Rough figures, taken from calculations and perturbed at random.

Within the approximate PBE0 approximation, the transition level above valence band (0/-1) for a B–O defect pair (B<sub>N</sub>–O<sub>N</sub>) in hexagonal BN takes the value 4.76 eV.
Using approximate PBE0, we find that the transition level above valence band (0/-1) for a W–Y defect pair (W<sub>Hf</sub>–Y<sub>Zr</sub>) in monoclinic HfZrO<sub>4</sub> (Pc, atomically ordered alloy) is about 3.9 eV.
For the transition level above valence band (0/-1) for B on Si's site in HfSiO4 (I41/amd), the approximate PBE0 value is about 1.53 eV.
Note on C on Si's site next to Hf on Si's site in beta-Si3N4 (P63/m): transition level above valence band (0/-1) with approximate HSE06 is about 3.42 eV.
If approximate HSE06 is used for an As–vacancy defect pair (As<sub>Ge</sub>–Va<sub>Ge</sub>) in rutile GeO<sub>2</sub> (P4<sub>2</sub>/mnm) (remark: As_Ge–v_Ge can rearrange into a lower defect), the resulting transition level above valence band (-2/-3) is 1.47 eV.
For a system consisting of Ta on Hf's site next to Zr on Hf's site in HfO2 (Pca21) (remark: some electrons of Ta_Hf–Zr_Hf(-4) may be the host's own), the approximate HSE06 transition level above valence band (-3/-4) is about 5.6 eV.
The approximate HSE06 result for the transition level above valence band (0/-1) of a Be–O defect pair (Be<sub>Si</sub>–O<sub>i</sub>) in 4H-SiC (remark: Be_Si–O_i can rearrange into a lower defect) is 1.13 eV.
The table lists the approximate HSE06 transition level above valence band (-2/-3) for a zinc divacancy (Va<sub>Zn</sub>–Va<sub>Zn</sub>) in cubic ZnTe (F-43m) (remark: v_Zn–v_Zn can rearrange into a lower defect) as 0.85 eV.
The table lists the approximate r²SCAN transition level above valence band (+5/+3) for S on O's site next to Y on Hf's site in monoclinic HfO2 (P21/c) (remark: the host may rearrange around S_O–Y_Hf(+5); S_O–Y_Hf(+5) may not be converged; a level of S_O–Y_Hf may be missing) as 0.33 eV.
For C on O's site next to Ge on Al's site in α-Al2O3 (R-3c) (remark: C_O–Ge_Al(-3) has rearranged away from the named sites), the transition level above valence band (-1/-3) expected from approximate r²SCAN is about 6.07 eV.
With exchange and correlation described by approximate HSE06, the transition level above valence band (+1/0) for a Li–S defect pair (Li<sub>Al</sub>–S<sub>N</sub>) in wurtzite AlN is about 1.33 eV.
